ML-r2SCAN+rVV10 with HSE06 band edges gives AlN(11-20) grown on Ag2ZnSnS4(103) a valence offset (film less substrate) of -1.4 eV.
ML-r2SCAN+rVV10 gives a-(ZnO)0.793(B2O3)0.121(TeO2)0.057(Ta2O5)0.029 (remark: a learned potential made the glass) a Young's modulus of 81 GPa.
ML-r2SCAN gives Cs2Ag2TiTe4 (P4_2/mcm, #132) an electronic permittivity of 6.2.
ML-HSE06 predicts that Ba3La2UN6 (C2/m, #12) has an estimated band gap of 1.3 eV.
ML-PBEsol predicts that Nb6C (P4/mmm, #123) has a phonon-limited resistivity at 300 K of 25 μΩ cm.
ML-r2SCAN+rVV10 with HSE06 band edges predicts that ZnSe(100) grown on Sb2Se3(100), coincidence cell 2 has a valence offset (film less substrate) of 0.4 eV.
ML-r2SCAN+rVV10 predicts that WSe2(0001) covered by AlN(0001)B, coincidence cell 2 (remark: this method failed a lab check) has a work of separation of 0.6 J/m².
ML-r2SCAN predicts that Zn3GaO5(112) surface (I4/mcm, #140) has an adsorption energy of CO by r2SCAN of -1.2 eV.
ML-r2SCAN with HSE06 band edges predicts that the PdSn/diamond(001) metal-semiconductor junction (remark: this method failed a lab check) has an electron barrier of 4.5 eV.
ML-r2SCAN+rVV10 gives Ba3As2O8(0001) covered by Rh(111) (remark: this method failed a lab check) a work of separation of 0.6 J/m².
ML-r2SCAN predicts that BeCN2(001) surface (P-42_1m, #113) has an ionization energy of 6.1 eV.
ML-r2SCAN predicts that La2FeN2 (I4/mmm, #139) has a plasma frequency of 2.5 eV.
ML-r2SCAN, quasi-harmonic to first order gives ScHf4C6 (I4/mmm, #139) a mean linear thermal expansion at 300 K by r2SCAN of 6 10⁻⁶/K.
ML-r2SCAN gives Zn2Ir3P (Pmmn, #59) a bulk modulus of 228 GPa.
an ML model of the study of a defect (r2SCAN, against HSE06's band edges, with one trapped carrier's self-interaction removed) gives F at the O position (FO) in orthorhombic arsenic pentoxide (remark: further charges may be stable) a defect's formation energy in mid-gap, under the growth that favours it of -0.2 eV.
ML-r2SCAN+D3 predicts that a-As12Te63Se25 (at.%) (remark: a learned potential made the glass) has a formation energy of 0.1 eV/atom.